Approximate values from a learned model (not first-principles results):

compound & space group & system & functional & remark & result \\
\hline
GaAl2ThO6 & R3 & at 300 K & ML-r²SCAN+U & - & phonon thermal diffusivity D$_{ph}$ 2.46 mm²/s \\
ScCoIrAu & F-43m & - & ML-r²SCAN & - & net magnetic moment μ 0.267 Bohr magnetons per atom \\
PbCuV$_4$Mg$_2$O$_{15}$ & P-1, triclinic & - & ML-r²SCAN & - & widest phononic band gap 116 cm-1 \\
ordered Cd$_{0.25}$Zn$_{0.75}$Te & P-4m2, tetragonal & - & ML-r²SCAN+rVV10 & - & predicted a$_V$ (lowest direct gap) -3.90 eV \\
film of Cmcm ScSi(001) on Pnma BaCO$_3$(100) & - & - & ML-r²SCAN+rVV10 & - & shortest interatomic distance across the interface 2.06 Å \\
Y3TlSn7 & Amm2 & - & ML-r²SCAN & - & ħω_p (max) 4.48 eV \\
Nb$_2$Na$_{10}$S$_8$BrCl$_3$ & P1, triclinic & - & ML-HSE & - & predicted minimum vertical band gap in the presence of SOC 3.42 eV \\
SnPt$_5$Er & P4/mmm, tetragonal & - & ML-r²SCAN & - & S-wave velocity V$_S$ 2.03 km/s \\
Pnma Ir2Si(001) on F-43m NbRuSb(110), fit 2 & - & - & ML-r²SCAN+rVV10 with HSE06 band edges & this method failed a lab check & hole injection barrier 0.56 eV \\
Bi$_2$PbO$_4$ (010) & Ama2, orthorhombic & - & ML-r²SCAN & - & occupied surface-state level above the bulk VBM 0.164 eV \\
PdV$_3$Hf$_2$ & R-3m, rhombohedral & - & ML-r²SCAN & - & electronic density of states N(E$_F$) with SO coupling 0.87 per eV per atom \\
AlMgAgTe$_3$ & Cm, monoclinic & Al$_\text{Mg}$ & ML-r²SCAN+rVV10 with HSE06 band edges & further charges may be stable & donor level (0/1+) below E$_c$ 0.12 eV \\
H6PaO6 & R-3 & - & ML-r²SCAN shifted to the HSE06 gap & - & n$_c$(589 nm) 1.67 \\
Y$_3$P$_2$PdMg$_3$ & P-62m, hexagonal & - & ML-r²SCAN & - & density of states at the Fermi level 0.350 per eV per atom \\
LaCa$_3$As$_3$ & R3c, rhombohedral & - & ML-r²SCAN+rVV10 & - & cohesive energy per atom 4.43 eV per atom \\
C$_{14}$H$_{14}$BrO & P-1, triclinic & - & ML-r²SCAN+rVV10 & - & electron DOS effective mass 5.5 m_e \\